Read every value below as a machine-learned estimate of what the stated method would give, not as a calculation or measurement. Some random noise has been added.

Turning to Ti at an interstitial site sitting between the Er3Si5 film and the Ge(001) surface (remark: an idealized interface), the surrogate r2SCAN dopant segregation energy (positive if the dopant prefers the semiconductor interior to every interface site) amounts to -1.9 eV.
The interfacial segregation energy (energy at the preferred interface site, taking the semiconductor interior as zero) that surrogate r2SCAN assigns to a single Ni interstitial at the plane of contact between Au (fcc) and Si(110) (remark: an idealized interface) is -1.35 eV.
For a film of Nb(110) on Ta-ended TaN(0001) (tungsten carbide structure) with Mn at 1 monolayer coverage at the interface (remark: not checked against measurements), the work of separation after relaxation at the surrogate r2SCAN level of theory is 5.04 J/m2.
For the Sc_i defect sitting between the Rh2Si film and the SiGe(001) surface (remark: an idealized interface), the surrogate r2SCAN segregation energy (dopant energy at the best interface site minus that inside the semiconductor) is -2.7 eV.
With surrogate HSE06, the pair stabilization energy (energy saved by combining two neutral defects into a neutral complex) for germanium containing the vanadium-on-Ge substitution and one vanadium atom in an interstitial position as nearest neighbours is about 2.7 eV.
The surrogate HSE06 prediction for the binding energy (drop in energy from two distant neutral defects to one neutral pair) of a substitutional Ni atom paired with the P-on-Si substitution at nearest-neighbour distance in silicon is 1.9 eV.
For the pair binding energy for SiGe, ordered as zinc blende (the real alloy is random) with an interstitial Nb atom sitting right next to one Cu atom in an interstitial position (remark: all defects neutral), the surrogate HSE06 value is about 0.9 eV.
Q: What is the surrogate r2SCAN relaxed adhesion energy (work per area to split the interface, minimized over which surface keeps the impurity) for an overlayer of Rh(111) on VN(001) (rock salt structure) with O impurities at 6.5e14 cm⁻² at the buried interface (remark: not checked against measurements)? A: about 1.0 J/m².
For the relaxed separation energy per unit area of the Ag(001)-on-TaN(10-10) (tungsten carbide structure) interface carrying Cr at 12.9 atoms per nm² (remark: not checked against measurements), surrogate r2SCAN yields 2.7 J/m².
The table lists the surrogate r2SCAN+rVV10 relaxed work of separation for Ru(0001) on IrSi(011) (MnP structure) with 7.7 atoms of N per square nanometre trapped beneath the film (remark: this method has passed no lab check, and failed one on pairs that react) as 2.14 J/m2.
For the film-substrate work of separation (including relaxation, with the impurity remaining on the surface where it is more stable) for the Nb(110)/ilmenite-type MgTiO3(10-14) junction incorporating a sheet density of 1.1e15 H atoms per cm² (remark: not checked against measurements), the surrogate r2SCAN value is 1.0 J/m2.
What does surrogate HSE06 give for the incremental interstitial binding energy of a vacancy decorated with two Bi on adjacent substitutional sites in silicon after capturing an interstitial Zr atom (remark: all defects neutral)? 2.3 eV.
Note on Sb occupying one Si site placed at the Hf5Ge3-on-SiGe(001) interface (remark: an idealized interface): interfacial segregation energy (energy at the preferred interface site, taking the semiconductor interior as zero) with surrogate r2SCAN is -0.8 eV.
The short answer is that the surrogate HSE06 pair binding energy (energy of the isolated neutral defects minus that of the neutral pair) for vanadium at a site normally held by Ca and Bi at a site normally held by F side by side in CaF2 is about 5.6 eV.
For the pair stabilization energy (energy saved by combining two neutral defects into a neutral complex) for a complex of the C_O substitutional defect and substitutional Bi on the O site at nearest-neighbour separation in rutile TiO2, the surrogate HSE06 value is 2.04 eV.
